| formula | symmetry | case | method | γ_surf [J m-2] |
|---|---|---|---|---|
| Ca3PtAu6Ge4 | Imm2 | (101) slab | ML-r2SCAN | 0.8 |